A fitted model's guesses (not simulated directly)

When the point defect O$_{N}$ in LiN$_3$Zr$_2$ (Cmcm) is calculated with ML-HSE06 (remark: further charges may be stable), the (0/+) level relative to the valence band maximum is 1.74 eV.